In0.1875Al0.8125As/Zn0.375Mg0.625Se on GaAs(001) / ML-HSE06 with spin–orbit coupling (remark: this method failed a lab check) / valence-band edge of In0.1875Al0.8125As above that of Zn0.375Mg0.625Se: 1.15 eV
non-crystalline Ga–Sb–Te (27 at.% Ga, 20 at.% Sb and 53 at.% Te) / ML-r²SCAN with HSE06's shift (remark: a learned potential made the glass; this method failed a lab check) / estimated Tauc-plot optical bandgap: 0.82 eV